formula	space group	case	theory	remark	result
Al0.75Ga0.25As0.5625Sb0.4375/In0.6875Al0.3125As0.3125P0.6875 heterojunction, (001) orientation, at the in-plane lattice constant of InP	-	-	ML-HSE06 + spin-orbit coupling	this method failed a lab check	VBM of the first layer relative to the second layer 0.45 eV
a-HfO2 with a crystalline HfMoC2 overlayer	-	-	ML-r²SCAN	a learned potential made the glass	unrelaxed interfacial separation energy per unit area 1.99 J m⁻²
tetragonal tribarium silicate	I4/mcm	-	ML-HSE	-	high-frequency relative permittivity 3.37
NiVTcO7	P-3	-	ML-r²SCAN	without LO-TO splitting	highest optical phonon frequency at Γ 997 cm⁻¹
BaZrO3	Pm-3m	Ba migration by the vacancy mechanism, charge: 2, path: the easiest	ML-r²SCAN on a learned potential's paths	-	E_m 4.32 eV
rhombohedral BiGa4In9P12	R3	temperature: 300	ML-r²SCAN	-	mean κ_lat at 300 K with no phonon–isotope scattering (r2SCAN phonon BTE) 14.6 W m⁻¹ K⁻¹
monoclinic Mo2Na3O10	P2_1/c	-	ML-r²SCAN and HSE06	-	high-frequency relative permittivity 2.70
Pb3Zn on amorphous SiO2	-	-	ML-r²SCAN	a learned potential made the glass; this method failed a lab check	EWF 3.93 eV
tetragonal Bi7Ti5ScY18	P4/nmm	(1 0 0) facet	ML-r²SCAN	-	workfunction 3.25 eV
Sr2ZnTeO6	C2/m	(11-1) surface	ML-r²SCAN	-	IP 5.32 eV
triclinic NiPdNaF6	P1	-	ML-HSE	-	predicted electronic band gap 2.69 eV
tantalum silicon lanthanum strontium oxide glass (Ta0.5Si0.21La0.18Sr0.11O2.05)	-	-	ML-r²SCAN	a learned potential made the glass	form. energy -3.16 eV atom⁻¹
rhombohedral Si2As3P3O12F12	R3m	-	ML-r²SCAN	-	predicted electronic band gap 5.46 eV
hexagonal HfNa5As6O12H3	P-6c2	-	ML-r²SCAN	-	predicted electronic band gap 3.50 eV
hexagonal NaRbSeO4	P6_3	-	ML-HSE	-	predicted electronic band gap 5.82 eV
cubic ZrO2(111) deposited on cubic InP(110)	-	-	ML-r²SCAN+rVV10 with HSE06 band edges	-	VBM of the film relative to the substrate -2.56 eV
hexagonal NiLa6Te2	P-62m	-	ML-HSE	-	predicted electronic band gap 0.00 eV
LaNbO4	P2/c	-	ML-HSE	-	high-frequency relative permittivity 4.29
YN	Fm-3m	(311) surface	ML-r²SCAN	-	surface energy per unit area 1.82 J m⁻²
stannite-type copper magnesium tin sulfide	-	-	ML-r²SCAN and PBEsol+U	-	static dielectric constant ε_0 11.0
trigonal BiPo2O5F	P3m1	-	ML-r²SCAN	-	ΔE_f -1.29 eV atom⁻¹
Al0.9375Ga0.0625As/AlAs0.875Sb0.125 on In0.25Al0.75As(001)	-	-	ML-HSE06 + spin-orbit coupling	this method failed a lab check	CBM of the second layer relative to the first layer 0.01 eV
FePt/diamond(001) interface	-	-	ML-r²SCAN	-	areal energy density of the interface 4.48 J m⁻²
P63/mmc Nb2AlC(0001) on P-4m2 AlInAs2(001) [zincblende (100)]	-	-	ML-r²SCAN+rVV10 with HSE06 band edges	this method failed a lab check	electron barrier height 0.58 eV